Estimated by a model fitted to DFT

## Pm-3m HoTl(111) on Pm-3n V3Ge(110)
ML-estimated r²SCAN+rVV10 results
work of separation (WoS): 3.29 J/m^2

## RuAl(111)/LaGa$_2$(0001) interface
ML-estimated r²SCAN+rVV10 results
work of separation (WoS): 4.9 J/m^2

## PtCoO$_2$(01-12)/InP(110) interface
ML-estimated r²SCAN+rVV10 results
remark: this method failed a lab check: work of separation
work of separation (WoS): 1.48 J/m^2

## V$_3$B$_2$(100)/MnPt(101) interface
ML-estimated r²SCAN+rVV10 results
work of separation (WoS): 4.23 J/m^2

## F-43m AlP(110) on P-4m2 InGaP2(112) [zincblende (110)]
ML-estimated r²SCAN+rVV10 results
work of separation (WoS): 2.07 J/m^2

## NiSi(001)/GeF$_2$(100) interface
ML-estimated r²SCAN+rVV10 results
remark: this method failed a lab check: work of separation
work of separation (WoS): 1.12 J/m^2

## Pt(111)/BiSe$_2$(100) interface
ML-estimated r²SCAN+rVV10 results
remark: this method failed a lab check: work of separation
work of separation (WoS): 2.32 J/m^2

## Mo(100)/Rb$_2$O(111) interface
ML-estimated r²SCAN+rVV10 results
remark: this method failed a lab check: work of separation
work of separation (WoS): 0.47 J/m^2

## ZrPtGe(001)/PrH$_2$(111) interface
ML-estimated r²SCAN+rVV10 results
work of separation (WoS): 2.55 J/m^2

## Fm-3m Co2FeAl(111) on I4/mmm Pt2Si(112)
ML-estimated r²SCAN+rVV10 results
work of separation (WoS): 3.47 J/m^2

## PtSe$_2$(0001)/PbF$_2$(111) interface
ML-estimated r²SCAN+rVV10 results
remark: this method failed a lab check: work of separation
work of separation (WoS): 0.31 J/m^2

## IrSi(011)/TiSi$_2$(001) (Cmcm) interface
ML-estimated r²SCAN+rVV10 results
work of separation (WoS): 2.68 J/m^2

## Rb$_2$CaH$_4$(001)/Na$_3$As(0001) interface
ML-estimated r²SCAN+rVV10 results
work of separation (WoS): 0.37 J/m^2

## tetragonal MoO$_2$(100)/SbI$_3$(01-12) interface
ML-estimated r²SCAN+rVV10 results
remark: this method failed a lab check: work of separation
work of separation (WoS): 0.19 J/m^2

## FeAl$_3$Si$_2$(001)/BaZrO$_3$(110) interface
ML-estimated r²SCAN+rVV10 results
remark: this method failed a lab check: work of separation
work of separation (WoS): 1.53 J/m^2

## Ta$_2$AlC(0001)/InTaO$_4$(110) interface
ML-estimated r²SCAN+rVV10 results
remark: this method failed a lab check: work of separation
work of separation (WoS): 2.57 J/m^2

## I41/amd Mo2N(100) on P6/mmm LaZn5(10-10)
ML-estimated r²SCAN+rVV10 results
work of separation (WoS): 2.84 J/m^2

## Zr$_5$Al$_3$C(10-10)/Sr$_3$SiO(100) interface
ML-estimated r²SCAN+rVV10 results
remark: this method failed a lab check: work of separation
work of separation (WoS): 1.21 J/m^2

## Si$_2$CN$_4$(100)/RuGe(110) interface
ML-estimated r²SCAN+rVV10 results
work of separation (WoS): 1.25 J/m^2

## BaAg$_2$(112)/Cu(111) interface
ML-estimated r²SCAN+rVV10 results
work of separation (WoS): 1.99 J/m^2

## Sr(0001)/CaCrO$_4$(100) interface
ML-estimated r²SCAN+rVV10 results
remark: this method failed a lab check: work of separation
work of separation (WoS): 2.5 J/m^2

## NaF(100)/Ca$_4$P$_2$O(001) interface
ML-estimated r²SCAN+rVV10 results
work of separation (WoS): 0.66 J/m^2

## KBr(100)/TlF$_3$(010) interface
ML-estimated r²SCAN+rVV10 results
work of separation (WoS): 0.48 J/m^2

## LuRh$_2$(111)/V$_2$C(010) interface
ML-estimated r²SCAN+rVV10 results
work of separation (WoS): 4.83 J/m^2

## Al(100)/Ni(111) interface
ML-estimated r²SCAN+rVV10 results
work of separation (WoS): 4.11 J/m^2

## ZrTe$_5$(010)/HoRh(111) interface
ML-estimated r²SCAN+rVV10 results
work of separation (WoS): 1.9 J/m^2

## Ni$_3$Sn$_4$(100)/SrHg(100) interface
ML-estimated r²SCAN+rVV10 results
work of separation (WoS): 2.06 J/m^2

## FePt(001)/BeAl$_2$O$_4$(100) interface
ML-estimated r²SCAN+rVV10 results
remark: this method failed a lab check: work of separation
work of separation (WoS): 2.18 J/m^2

## Be(0001) on NbSi2(0001) (C40 structure)
ML-estimated r²SCAN+rVV10 results
remark: this method has passed no lab check, and failed one on pairs that react
interfacial cleavage energy: 3.01 J/m^2

## ZnAl$_2$Se$_4$(100)/AlP(100) interface
ML-estimated r²SCAN+rVV10 results
work of separation (WoS): 1.2 J/m^2

## I4/mmm Pt2Si(101) on Pm-3m FeNi3(100)
ML-estimated r²SCAN+rVV10 results
work of separation (WoS): 3.46 J/m^2

## I4/mcm V5Si3(100) on P63/mmc Be(0001)
ML-estimated r²SCAN+rVV10 results
work of separation (WoS): 3.7 J/m^2